crystal, method, remark, electron barrier [eV]
"Si(001)/TiSe interface, with H segregated at the interface", ML-r2SCAN with HSE06 band edges, this method failed a lab check, 0.50
"Si(110)/Sc5Si3 interface, with Zn segregated at the interface", ML-r2SCAN with HSE06 band edges, this method failed a lab check, 0.25
β-Ga2O3(001)/Ni2Ga3 interface, ML-r2SCAN with HSE06 band edges, this method failed a lab check, 0.94
diamond(001)/TiZn3 interface, ML-r2SCAN with HSE06 band edges, this method failed a lab check, 3.98